CaIn₂Te₂S₂ (space group No. 1) (at 300 K) was studied in ML-r2SCAN, where its lattice thermal diffusivity equals 0.79 mm²/s. BaAl₂Se₄ (space group No. 66) (at 300 K) was studied in ML-r2SCAN+rVV10, where its lattice thermal diffusivity equals 2.15 mm²/s. Within ML-r2SCAN, Al(SO4)F (space group C2/c) (at 300 K) is found to have a lattice thermal diffusivity of 3.45 mm²/s. SrBe(NbO₄)F (space group No. 9) (at 300 K) was studied in ML-r2SCAN, where its lattice thermal diffusivity equals 0.98 mm²/s. Within ML-r2SCAN, Ag2InAsS4 (space group I-4) (at 300 K) is found to have a lattice thermal diffusivity of 0.287 mm²/s. Pt2Y2O7 (space group Fd-3m) (at 300 K) was studied in ML-r2SCAN, where its lattice thermal diffusivity equals 8.0 mm²/s. Y₆SnRuO₁₂ (space group No. 148) (at 300 K) was studied in ML-r2SCAN, where its lattice thermal diffusivity equals 2.09 mm²/s. LaScO₂S (space group No. 99) (at 300 K) was studied in ML-r2SCAN, where its lattice thermal diffusivity equals 6.1 mm²/s. PrSeF (space group No. 129) (at 300 K) was studied in ML-r2SCAN, where its lattice thermal diffusivity equals 2.50 mm²/s. Nd₃Cu₃Sb₄ (space group No. 220) (at 300 K) was studied in ML-r2SCAN, where its lattice thermal diffusivity equals 1.42 mm²/s. Within ML-r2SCAN+rVV10, BaLi₂MnPbAu₂Se₇ (space group No. 23) (at 300 K) is found to have a lattice thermal diffusivity of 0.358 mm²/s. Within ML-r2SCAN, Al3SnMoPO12 (space group P63mc) (at 300 K) is found to have a lattice thermal diffusivity of 2.80 mm²/s.